Estimates, from a fitted model

For each compound: ML-estimated band gap [electronvolts]; ML-estimated static relative permittivity
AgHg2S4 is 1.7, 17.1
hexagonal Tb3GaNi0.94Au0.06S7 [P63, hexagonal] is 1.8, 14.9
NaZn3PSe6 is 2.5, 9.9
RbMn2Nb3Si2O14 is 2.8, 20.9
HoCr0.3Fe0.7O3 is 1.9, 23.4
RbLa0.92Y0.08SiSe4 is 2.9, 11.1
Se0.9Te0.1O2 is 3.7, 14.9
Bi2MgTe4 is 0.31, 100
KNb2B3S10 is 2.1, 10.7
InSCl is 3.3, 11.0
RbZrCuAs3 is 0.49, 16.9
Rb2AgSbSe4 is 1.6, 9.7
BaAgBS3 is 2.8, 10.7
La2AgI7 is 3.2, 10.1
LaFeN0.12O2.88 is 2.1, 29.8
Hg2P2.96As0.04I is 1.6, 17.2